A fitted model's guesses for possibly hypothetical materials:

We ran ML-DFT-r2SCAN on Sc4Bi2O9 (P1) and found that its static dielectric constant κ is 22.1.